Estimates, from a fitted model

For each compound: ML-estimated C_12 [GPa]; ML-estimated room-temperature thermal conductivity [W/(m K)]; ML-estimated formation enthalpy [eV/at.]
RbCaNdTeO5 | 42.0, 1.3, -2.56
V0.73Cr0.27 | 132, 37, -0.03
Ca3LaScC3O12 | 74, 2.2, -2.89
Mg0.064Al0.736Fe6.32W0.88 | 126, 11, -0.03
C0.99Ge0.01 | 126, 1300, 0.01
PdBr | 34.0, 8, -0.36
Hf0.8Te0.2S0.94 | 46.2, 9, -1.64
Nb0.1664Ta0.6656B2 | 129, 56, -0.64
PdAs [F-43m] | 108, 18, -0.40
Ni0.972Mn0.028 | 151, 110, -0.02
KCl0.36Br0.64 [Fm-3m] | 6.8, 2.9, -2.12
Co0.02Pb0.98O | 31.7, 2.3, -1.13
Pr2Pt2O7 | 145, 5.0, -2.17
RbCdInTeSe2 | 15.2, 0.64, -0.86
Re3P7 | 100, 18, -0.47
CeCo2As3 | 62, 6.0, -0.74
Fe2Al | 99, 30, -0.21
Mn2.43Fe0.47Ca0.12Al1.97Sn0.01Si3O12 | 110, 4.1, -2.92
Ag0.99Au0.01 | 92, 420, 0.00
V3Sb7 | 27.9, 3.2, -0.15
Mn3.07Sn0.93 | 43.8, 3.6, -0.05
Gd3YO6 [R-3] | 99, 5.2, -3.82
LaRhPd5 | 128, 30, -0.45
CrTl2 | 31.6, 7.2, 0.17
Te2Sb5Mo3 | 71, 4.3, -0.19
Mo3Sb3.99Te3.01 [Im-3m] | 65, 3.3, -0.20
Gd2Ga2Ge | 44.8, 9, -0.78
Cl6Cs2S | 8.9, 0.67, -1.24
LuNi2B2O | 133, 19, -1.17
CoBr3 [P321] | 10.3, 1.2, -0.59
Pd2Sb | 125, 15, -0.50
Ca3Zr4Co2 | 28.8, 4.8, -0.12